These calculated values have been blurred a little, so none is exact.

For the Sb-for-As or Sb-for-P substitution at the heterointerface of In<sub>0.5</sub>Ga<sub>0.5</sub>P on (001)-oriented GaAs (1.56·10¹⁴ at./cm²), the segregation energy E<sub>seg</sub> from the In<sub>0.5</sub>Ga<sub>0.5</sub>P interior expected from approximate DFT-HSE06 is about -0.09 eV.
For Si<sub>0.9</sub>Ta<sub>0.1</sub>O<sub>1.49</sub>N<sub>0.37</sub> in contact with GaN (remark: a learned potential made the glass), approximate r2SCAN with hybrid band edges gives the valence band discontinuity ΔE<sub>v</sub> (positive if higher in GaN) as 0.50 eV.
The short answer is that the approximate HSE06 + spin-orbit coupling energy change on segregation from the bulk for Sn for Si in the film (site 2, with 5 Ti and 2 Si as neighbours) at a contact of amorphous Ti0.50Si0.50 on Si, sample 4 is about -0.5 eV.
Q: What is the approximate DFT-r2SCAN E<sub>m</sub> in the (0 0 1) plane for migration of the lanthanum interstitial in YOF (yttrium oxyfluoride) (R-3m, no. 166, rhombohedral, q=+3) (remark: In r2SCAN the search met a form with two or more host atoms on other elements' sites, 3.7 eV under the path's top)? A: about 3.84 eV.
For Ga on In's site next to N on O's site in bixbyite In2O3 (Ia-3), we find the approximate DFT-r2SCAN charge-state transition level (+2/+3) referenced to the VBM to be 0.4 eV.
Q: What is the approximate DFT-HSE06 E<sub>m</sub> in the (0 0 1) plane for migration of the helium interstitial in ordered In<sub>0.5</sub>Ga<sub>0.5</sub>As (P-4m2, no. 115, ordered zinc-blende, q=0)? A: 0.78 eV.
Note on Mg on Zr's site next to interstitial H in monoclinic ZrO2 (P21/c): pair binding energy (isolated defects minus complex) for neutral pair from neutral constituents with approximate DFT-HSE06 is about 4.08 eV.
Method: approximate DFT-r2SCAN; property: charge-state transition level (-1/0) referenced to the VBM; structure: the Zn<sub>Si</sub>–C<sub>Si</sub> center in diamond cubic silicon (Fd-3m, no. 227); value: -0.2 eV.
The approximate DFT-HSE06 prediction for the conduction band discontinuity ΔE<sub>c</sub> (positive if higher in In<sub>0.25</sub>Ga<sub>0.75</sub>N) of the interface of In<sub>0.25</sub>Ga<sub>0.75</sub>N grown on (0001) GaN is about -0.49 eV.
Here the energy required to form a vacancy for vacancy-assisted diffusion of substitutional indium on gold sites in Au (gold) (Fm-3m, no. 225, fcc) is given by approximate DFT-r2SCAN as 0.29 eV.
